1. interface of In0.375Ga0.625Sb with Hg0.1875Cd0.5Mg0.3125Se, pseudomorphic on GaAs(001): ML-HSE06 with spin–orbit coupling predicted second layer's gap 1.5 eV
2. SrGePt2 (Amm2): ML-r2SCAN interband ε2 (1 eV) 23
3. ZrNi3Pd2F18 (P-1): ML-r2SCAN+U shifted to the HSE06 gap refractive index at 589 nm 1.8
4. Tl2LiBi2Br9 (P-3m1): ML-r2SCAN+rVV10 hole mass (along c) 1.4 m_e
5. YMnO3 (yttrium manganite) (Pnma), at 300 K: ML-r2SCAN four phonon percent of heat carrying phonons scattering 6
6. Mg6Zn3SbAu3C (P21/m): ML-r2SCAN permittivity at 633 nm (ε2) 21
7. Cr2Ti6O15 (P-1): ML-r2SCAN+U magnetic moment 0.00 μB/atom
8. Zn4FeCoNi30Bi4 (P3m1): ML-r2SCAN interband ε2 (2 eV) 23
9. Sc2NiCu (P4/mmm): ML-r2SCAN interband ε2 (5 eV) 9
10. Pr2Mn3Cu9Ga7 (P-6): ML-r2SCAN reflectance (650 nm) 59 %
11. Pu2H4S (R-3m): ML-r2SCAN electron density of states mass 6 m_e
12. Ba2MgAsSb (Cmc21): ML-r2SCAN+rVV10 Poisson ratio 0.26
13. Y3Tl12Sb3Se10 (I4/mmm): ML-r2SCAN+rVV10 reflectance (dip in reflectance) 38 %
14. PtC8S4Br12 (P3m1): ML-DD-r2SCANH with spin-orbit coupling excess of the least direct gap over the band gap by DD-r2SCANH 0.04 eV
15. Sn2ZrTiO6 (Pmmn): ML-r2SCAN vibrational free energy (50 K) 57 meV/atom
16. interface of Al0.8125Ga0.1875As0.875Sb0.125 with MgS0.75Se0.125Te0.125, pseudomorphic on GaAs(001): ML-HSE06 with spin–orbit coupling predicted first layer's gap 1.7 eV
17. Ca2GaSi3 (P63/mmc): ML-r2SCAN sunlight absorbed by an opaque piece 52 %
18. Rb2GeSi6O15 (P-1): ML-r2SCAN strongest infrared line 986 cm-1
19. TiNb4Zn (P4/mmm): ML-r2SCAN lowest plasma frequency 3.6 eV
20. CaCoTi(PO4)3 (P-1): ML-r2SCAN+U elastic constant (C66) 51 GPa
21. In4C4VH12ClF12 (Cm): ML-r2SCAN magnetic moment 0.02 μB/atom
22. LiNbIrAl (F-43m): ML-r2SCAN+rVV10 volume 14 Å³/atom
23. K2ZrSi2O7 (C2/c): ML-r2SCAN r2SCAN gap without the coupling 5.3 eV
24. Na5Nd4Si4O16F (I-4), Mg on Na's site, in the growth that favours it most: ML-r2SCAN with HSE06 band edges (remark: further charges may be stable) formation energy with Fermi level at valence band top (charge 0) 2.5 eV